Surrogate-model predictions

Within estimated HSE06, Si atom at an interstitial site with charge -2 in LiTaO3 (rhombohedral) is found to have an energy barrier for diffusion (excluding formation) of 1.08 eV. The S_F-V_F pair with charge +2 in CaF2 (fluorite-type) was studied in ML-predicted HSE06, where its rate-limiting migration barrier equals 1.51 eV. Within surrogate HSE06, In_Si bound to a nearest-neighbour Si vacancy in the 0 charge state in SiC (P63mc) (4H) is found to have a migration barrier of 6.12 eV. Within surrogate r2SCAN, Zr in interstitial configuration with charge +2 in ZnTe (F-43m) (zinc-blende) is found to have a migration barrier of 1.47 eV. Within ML-estimated HSE06, interstitial Se diffusion in HfZrO4 (Pc) (ordered ferroelectric, charge -2) is found to have a migration enthalpy of 1.13 eV. The +3 state of interstitially diffusing Ga in ZnSe (zinc-blende) was studied in estimated r2SCAN, where its migration energy equals 1.27 eV. Within ML-predicted r2SCAN, migration of interstitial Sr in Ga2O3 (C2/m) (β-phase, charge +2) is found to have a migration enthalpy of 0.78 eV. Interstitial Zn diffusion in ZrO2 (P21/c) (monoclinic, charge 0) was studied in ML-r2SCAN, where its diffusion barrier equals 2.17 eV. Within ML-predicted r²SCAN, vanadium hopping between interstitial positions in rutile germanium oxide (P42/mnm) (triply positive) is found to have a migration barrier of 1.17 eV. Within surrogate HSE06, interstitial W atoms in charge state +1 in Y3Al5O12 (garnet) is found to have a diffusion barrier of 1.34 eV. Ru migration by the interstitial mechanism in Al2O3 (C2/m) (θ-phase, charge +2) was studied in ML-HSE06, where its migration barrier equals 1.45 eV. Mobile interstitial Cl in the -1 charge state in Y2O3 (Ia-3) (bixbyite) was studied in surrogate r2SCAN, where its migration barrier equals 1.62 eV. Interstitial Ni diffusion in Si (Fd-3m) (diamond-cubic, charge +1) was studied in ML-estimated r2SCAN, where its kinetic barrier to long-range diffusion equals 0.19 eV. Sb_C–V_C pair with charge +1 in C (diamond-cubic) was studied in ML-r2SCAN, where its migration barrier equals 10.92 eV. W migration by the interstitial mechanism in YOF (R-3m) (rhombohedral, charge +4) was studied in estimated HSE06, where its kinetic barrier to long-range diffusion equals 2.26 eV. Within ML-r2SCAN, O hopping via vacancies in NiSi (Pnma) (orthorhombic, on Si's site, paired with a vacancy of Si) is found to have a kinetic barrier to long-range diffusion of 1.84 eV. Sn_Zn + V_Zn complex [0] in ZnS (F-43m) (zinc-blende) was studied in estimated r2SCAN, where its migration barrier equals 1.61 eV. Within ML-predicted HSE06, Br migration by the vacancy mechanism in GaP (F-43m) (zinc-blende, on P's site, paired with a vacancy of P, charge +3) is found to have an energy barrier for diffusion (excluding formation) of 2.71 eV. Within ML-r2SCAN, Ta_int(+2) in anatase TiO2 is found to have a migration energy of 1.52 eV. Within ML-predicted r2SCAN, N hopping via vacancies in AlAs (F-43m) (zinc-blende, on As's site, paired with a vacancy of As, charge 0) is found to have a kinetic barrier to long-range diffusion of 2.51 eV. Within ML-predicted r2SCAN, Ru interstitial [+2] in zinc-blende BAs is found to have a long-range migration barrier of 2.5 eV. W atom at an interstitial site, q = +1 in GaAs (zinc-blende) was studied in ML-r2SCAN, where its migration barrier equals 1.13 eV. The +1 state of In atom at an interstitial site in HfO2 (monoclinic) was studied in surrogate r2SCAN, where its activation energy for migration equals 2.17 eV.